Machine-learning estimates for materials that may not exist (not simulated directly)

ML-DFT-r2SCAN predicts that monoclinic F5ScZn in C2/c has a Debye temperature (Θ_D) of 446 K.
ML-DFT-r2SCAN predicts that orthorhombic NSrTi in Immm has a Debye temperature (Θ_D) of 327 K.
ML-DFT-r2SCAN gives Ge6Rh2P in C2/m a Debye temperature (Θ_D) of 375 K.
ML-r²SCAN+rVV10 gives orthorhombic InTeZn in Pmm2 a Debye temperature (Θ_D) of 179 K.